| formula | symmetry | system | functional | result |
|---|---|---|---|---|
| Ga6 Ni2 Pt1 | Immm, No. 71 | (1 0 1) facet | ML-RPBE | RPBE adsorption energy of H -0.03 eV |
| Bi2 Se4 Sr1 | R-3m, No. 166 | (0001) facet | ML-RPBE | RPBE adsorption energy of O 2.38 eV |
| Ag4 In8 K1 | I4/mmm, No. 139 | (1 1 0) facet | ML-RPBE | ΔE_ads(OH) at the RPBE level -0.21 eV |
| Co1 Eu3 O1 | Pnma, No. 62 | (1 0 2) facet | ML-RPBE | RPBE adsorption energy of H -0.65 eV |
| La3 O1 Sb1 | Pm-3m, No. 221 | (1 1 0) facet | an ML model of the study of adsorption in HSE06 (starting from r²SCAN+rVV10's structures) | Ead of H using HSE06 -0.94 eV |
| Hf2 La1 Sb1 | Cmcm, No. 63 | (0 1 0) facet | ML-DFT (r2SCAN) | ΔE_ads(NH3) at the r²SCAN level -0.75 eV |
| S2 Te14 Tl1 V8 | P2/m, No. 10 | (0 0 1) facet | ML-RPBE | RPBE adsorption energy of H 0.11 eV |
| beta-CaB4O7 | - | (0 1 0) facet | ML-RPBE | ΔE_ads(OH) at the RPBE level 1.33 eV |
| ScTiN2 | I41/amd | (100) surface | an ML model of the study of adsorption in HSE06+D4 (starting from r²SCAN+rVV10's structures) | ΔE_H* (HSE06+D4) 0.27 eV |
| B2 Co5 Ga1 Sc2 | P4/mbm, No. 127 | (1 1 0) facet | ML-RPBE | RPBE adsorption energy of N -1.40 eV |
| O8 Si1 Y4 | C2/m, No. 12 | (1 1 0) facet | ML-RPBE | ΔE_ads(CO) at the RPBE level -0.35 eV |
| La1 P1 Pd2 | Cmcm, No. 63 | (1 3 1) facet | ML-RPBE | RPBE adsorption energy of C 3.09 eV |
| Al1 Rh2 Si3 | Pn-3m, No. 224 | (1 1 1) facet | an ML model of the study of adsorption in HSE06 (starting from r²SCAN's structures) | Ead of N using HSE06 0.04 eV |
| Al1 C4 Co4 Zr4 | P63/mmc, No. 194 | (10-10) facet | ML-DFT (r2SCAN) | hydrogen adsorption energy calculated with the r²SCAN functional -0.86 eV |
| Co1 Ga5 Y1 | P4/mmm, No. 123 | (1 1 2) facet | an ML model of the study of adsorption in HSE06+D4 (starting from r²SCAN's structures) | ΔE_H* (HSE06+D4) -0.57 eV |
| CrBe2 | Fd-3m | (111) surface | an ML model of the study of adsorption in HSE06+D4 (starting from r²SCAN's structures) | OH adsorption energy (HSE06+D4) -1.88 eV |